crystal; symmetry; system; theory; remark; result
Ca6HfO8; Fm-3m, cubic; antimony-on-hafnium substitution; an ML model of the study of a defect (r2SCAN, against HSE06's band edges, with one trapped carrier's self-interaction removed); further charges may be stable; ΔE_f of the defect at midgap under optimal growth conditions for its formation -0.21 eV
KOH·H2O; Cmc2_1, orthorhombic; oxygen monovacancy, in the growth that favours it most; ML-r2SCAN with HSE06 band edges; further charges may be stable; defect formation energy E^f for a mid-gap Fermi level 1.27 eV
Cu2IrAl; P4/mmm, tetragonal; -; ML-DFT-r2SCAN; -; ω_p 5.36 eV
PtS; P4_2/m, tetragonal; arsenic-on-sulfur substitution, in the growth that favours it most; ML-r2SCAN with HSE06 band edges; further charges may be stable; defect formation energy E^f for a mid-gap Fermi level 0.93 eV
Sr3Ga2N4; C2/c; -; ML-r2SCAN+rVV10; -; shear modulus G 57 GPa
non-crystalline As11Se78Te11; -; -; ML-r2SCAN+rVV10; a learned potential made the glass; density 4.47 g cm⁻³
Mg2ZrSn2W2O14; Fm-3m, cubic; -; ML-DFT-r2SCAN; -; hole effective mass 2.40 m0
AgBiS2; P3m1; Te on Bi's site; ML-r2SCAN with HSE06 band edges; further charges may be stable; ε(0/+1) − E_v 1.17 eV